Estimates, from a fitted model

For each compound: ML-estimated band gap [electronvolts]; ML-estimated highest Raman-active frequency [THz]
KAl0.31Te1.69O6 | 2.1 26
K0.5Rb0.5BaPS4 | 3.8 17
K2Ni0.08Nb3.92O11 | 3.3 29
I6 Rb2 Se1 Tl6 | 2.3 3.7
Co1 In1 O3 | 1.5 20
CsTi0.54W1.46O6 | 3.4 30
Cl3 Cs1 Pt1 (I4/mmm, No. 139) | 2.4 10
Be1 Cu2 Si1 Te4 | 1.5 14
Ba1 O11 P2 Ta2 | 4.0 38
K1 Se18 Tb9 Zn4 | 1.9 7.1
CaSn0.6Ir0.4O3 (Pnma, No. 62) | 1.3 21
K2FeGe3Se7.8S0.2 | 1.8 10
S0.95Se0.05 | 2.6 15
K0.99Na0.01PbB5O9 | 3.1 44
Ga0.97Fe1.03O3 | 2.3 21
La2 O6 Sr1 Zr1 | 5.1 20
Br2 Co1 O6 | 3.7 28
Co1 S2 Tl1 | 0.79 11
ZnSb2 | 0.62 6.2
Fe2 S3 | 0.8 12
O4 Yb3 | 4.7 17
H9 Na2 Re1 | 5.4 60
Be0.19Cd0.81Te | 1.9 13
F1 Sb1 Te1 | 1.3 8.3
Mn1 Rh2 S4 | 1.1 11
Si0.046Ge0.2362N0.7087Sn0.009 | 3.8 40
As1 Ru1 Te1 (P2_1/c, No. 14) | 0.79 9.4
CsScI3 | 1.6 5.7
Li4 Mg4 Si19 | 0.79 14
In0.9Al0.1As0.3P0.7 | 1.3 11
Eu1 In3 O6 | 2.9 19
Al8Te8.5O6.5 | 1.4 20